Surrogate-model predictions

Formula  Functional  Remark  Ideal work of separation [J/m2]
CoAl(110) on GeO2(0001) (quartz structure)  ML-predicted r2SCAN+rVV10  this method failed a lab check: a work of adhesion's change between two substrates  0.41
cubic PdSb₂(111) grown on hexagonal Ti₂GaC(0001)  ML-predicted r2SCAN+rVV10  -  3.44
tetragonal In(101) grown on hexagonal Sc₅Si₃(10-10)  ML-predicted r2SCAN+rVV10  -  2.22
Pnma IrSi(011) on Fm-3m BaO(100)  ML-predicted r2SCAN+rVV10  this method failed a lab check: work of separation  1.37
hexagonal ScB₂(10-11) grown on cubic ZrO₂(110)  ML-predicted r2SCAN+rVV10  this method failed a lab check: work of separation  2.04
Ti(0001)/corundum-structured Al₂O₃(0001) interface  ML-predicted r2SCAN+rVV10  this method failed a lab check: a work of adhesion's change between two substrates  2.1
orthorhombic SrGd₂O₄(100) grown on orthorhombic K₂PtS₂(011)  ML-predicted r2SCAN+rVV10  -  0.77
tetragonal Nb₅Ge₃(110) grown on tetragonal MoO₂(001)  ML-predicted r2SCAN+rVV10  -  3.19
P42/mmc PtS(100) on R-3m Sb2Te2Se(0001)  ML-predicted r2SCAN+rVV10  -  0.92
hexagonal WN(10-10) grown on tetragonal ZrO₂(001)  ML-predicted r2SCAN+rVV10  this method failed a lab check: work of separation  0.73
P63/mmc Ti3AlC2(0001) on P-421m BaS3(100)  ML-predicted r2SCAN+rVV10  this method failed a lab check: work of separation  4.37
tetragonal VNi₃(112) grown on orthorhombic CsCuO(110)  ML-predicted r2SCAN+rVV10  this method failed a lab check: work of separation  0.63
Ca(111)/TiC(110) interface  ML-predicted r2SCAN+rVV10  this method has passed no lab check, and failed one on pairs that react  2.96
hexagonal Sc₅Si₃(0001) grown on rhombohedral KNdTe₂(0001)  ML-predicted r2SCAN+rVV10  this method failed a lab check: work of separation  0.72
rhombohedral PtCoO₂(0001) grown on orthorhombic Co₂Si(101)  ML-predicted r2SCAN+rVV10  -  5.61
Tl(0001)/MoB(112) interface  ML-predicted r2SCAN+rVV10  this method has passed no lab check, and failed one on pairs that react  1.63